Estimates for ideal, clean interfaces

compound	theory	W_sep [J m-2]
P2/c GdTaO4(010) on P-3m1 La2O3(0001)	surrogate r²SCAN+rVV10	1.4